These calculated values have been blurred a little, so none is exact

{"compound": "wurtzite AlN", "system": "Mg_Al substitutional defect in the first coordination shell of Be substituting for Al", "method": "approximate HSE06", "binding energy (positive if they attract) (Be_Al(0) + Mg_Al(0) → Be_Al–Mg_Al(0)) [eV]": -0.06}
{"compound": "zinc-blende AlAs", "system": "As vacancy beside a vacancy on the Al site", "method": "approximate HSE06", "remark": "v_Al can rearrange into a lower defect", "binding energy (positive if they attract) (between neutral defects) [eV]": 3.11}
{"compound": "silicon", "system": "Au_Si substitutional defect next to the F interstitial", "method": "approximate HSE06", "energy released by the reaction Au_Si(+1) + F_i(+1) → Au_Si–F_i(+2) [eV]": 0.45}
{"compound": "Hf0.5Zr0.5O2 in hafnia's polar orthorhombic form, with Hf and Zr in alternate (001) planes", "system": "Sr substituting for Hf immediately neighbouring N on the O sublattice", "method": "approximate HSE06", "binding energy of the complex formed via N_O(+2) + Sr_Hf(-2) → N_O–Sr_Hf(0) [eV]": 1.18}
{"compound": "zinc-blende GaAs", "space_group": "F-43m", "system": "N_As-Si_As complex", "method": "approximate HSE06", "neutral-state association energy [eV]": 0.3}
{"compound": "MgO", "space_group": "Fm-3m", "system": "empty O lattice site with the B-on-Mg substitution as its nearest neighbour", "method": "approximate HSE06", "remark": "B_Mg–v_O can rearrange into a lower defect", "defect-pair binding energy for B_Mg(+1) + v_O(+2) → B_Mg–v_O(+3) [eV]": 0.14}
{"compound": "alpha-quartz GeO2", "space_group": "P3121", "system": "Si on Ge's site next to a vacancy of Ge", "method": "approximate HSE06", "remark": "Si_Ge–v_Ge(0) has rearranged away from the named sites; the host may rearrange around Si_Ge–v_Ge(0); Si_Ge–v_Ge can rearrange into a lower defect; v_Ge can rearrange into a lower defect", "pair binding energy (Si_Ge(0) + v_Ge(0) → Si_Ge–v_Ge(0)) [eV]": 0.04}
{"compound": "4H-SiC", "space_group": "P63mc", "system": "B_Si-Ge_Si complex", "method": "approximate HSE06", "defect-pair binding energy for B_Si(0) + Ge_Si(0) → B_Si–Ge_Si(0) [eV]": 0.23}
{"compound": "BN", "space_group": "F-43m", "system": "Si atom occupying a B site beside a Si_B substitution", "method": "approximate HSE06", "binding energy (positive if they attract) (Si_B(0) + Si_B(+1) → Si_B–Si_B(+1)) [eV]": 0.9}
{"compound": "monoclinic ZrO2", "space_group": "P21/c", "system": "Mg on Zr's site next to a vacancy of O", "method": "approximate HSE06", "binding energy (positive if they attract) (Mg_Zr(-2) + v_O(+1) → Mg_Zr–v_O(-1)) [eV]": 0.98}
{"compound": "zinc-blende InP", "space_group": "F-43m", "system": "Sn replacing an In atom next to a missing In atom", "method": "approximate HSE06", "remark": "Sn_In–v_In can rearrange into a lower defect; v_In can rearrange into a lower defect", "energy lowering upon pairing, Sn_In(+1) + v_In(-2) → Sn_In–v_In(-1) [eV]": 0.07}
{"compound": "CuAu-I ordered InGaAs2", "space_group": "P-4m2", "system": "Si on In's site next to a vacancy of In, an ordered alloy", "method": "approximate HSE06", "remark": "v_In can rearrange into a lower defect", "pair binding energy for a Fermi level at the conduction band's bottom [eV]": 0.63}
{"compound": "β-Ga2O3", "system": "C on O's site next to interstitial Li", "method": "approximate HSE06", "remark": "the host may rearrange around C_O–Li_i(+3); the host may rearrange around C_O(+2)", "pair binding energy (C_O(+2) + Li_i(+1) → C_O–Li_i(+3)) [eV]": -0.98}
{"compound": "α-Al2O3", "space_group": "R-3c", "system": "Hf-on-Al substitution and the Si-on-Al substitution side by side", "method": "approximate HSE06", "equilibrium binding energy at the valence band's top [eV]": -0.55}
{"compound": "zinc-blende GaP", "system": "nearest-neighbour pair of substitutional Mg on the Ga site and the Mg_Ga substitutional defect", "method": "approximate HSE06", "pair binding energy for a Fermi level at the conduction band's bottom [eV]": -0.3}
{"compound": "α-quartz SiO2", "system": "Sn_Si substitutional defect and the B_Si substitutional defect side by side", "method": "approximate HSE06", "remark": "the host may rearrange around B_Si–Sn_Si(-3); B_Si–Sn_Si(-3) may not be converged", "binding energy of the complex formed via B_Si(-1) + Sn_Si(-1) + e⁻ → B_Si–Sn_Si(-3) [eV]": 0.31}
{"compound": "wurtzite GaN", "system": "P occupying one N site with the F_i defect as its nearest neighbour", "method": "approximate HSE06", "remark": "F_i can rearrange into a lower defect", "binding energy in the neutral charge state [eV]": 0.52}
{"compound": "polar orthorhombic HfO2", "system": "one H atom in an interstitial position as a nearest neighbour of a single C atom replacing O", "method": "approximate HSE06", "complex binding energy, C_O(0) + H_i(+1) → C_O–H_i(+1) [eV]": 1.43}
{"compound": "zinc-blende ZnS", "system": "complex of a vacancy on the zinc site and a vacant zinc site", "method": "approximate HSE06", "remark": "v_Zn–v_Zn(0) can rearrange into a lower defect; v_Zn–v_Zn can rearrange into a lower defect", "E_B (neutral) [eV]": 0.94}
{"compound": "cubic Y2O3", "system": "complex of Hf on the Y site and a Hf atom occupying an Y site", "method": "approximate HSE06", "stabilization energy of the pair in Hf_Y(-1) + Hf_Y(0) → Hf_Y–Hf_Y(-1) [eV]": -0.17}
{"compound": "diamond", "system": "V_C defect immediately neighbouring S substituting for C", "method": "approximate HSE06", "binding energy (positive if they attract) (S_C(0) + v_C(-2) → S_C–v_C(-2)) [eV]": 9.95}
{"compound": "hafnon, HfSiO4", "system": "Si on Hf's site next to a vacancy of O", "method": "approximate HSE06", "neutral complex dissociation energy [eV]": 0.27}
{"compound": "InGaZnO4", "space_group": "P2/m", "system": "Li_Zn-Sn_Ga complex, an ordered alloy", "method": "approximate HSE06", "binding energy (positive if they attract) (Fermi level at mid-gap) [eV]": 0.25}
{"compound": "c-In2O3", "system": "Hf_In-V_O pair", "method": "approximate HSE06", "binding energy (positive if they attract) (Hf_In(+1) + v_O(+2) → Hf_In–v_O(+3)) [eV]": -1.3}